Estimates for ideal, clean interfaces

Compound; Method; Remark; Interfacial work of separation [J/m2]
film of Ag₂SO₄ (011) on Cs₂PbCl₆ (110); estimated r2SCAN+rVV10; -; 0.29
film of CrB (021) on NbGa₃ (101); estimated r2SCAN+rVV10; -; 4.42
film of BeTe (110) on SnO₂ (100); estimated r2SCAN+rVV10; -; 1
film of TmMg (100) on SrH₂ (001); estimated r2SCAN+rVV10; this method failed a lab check: work of separation; 1.3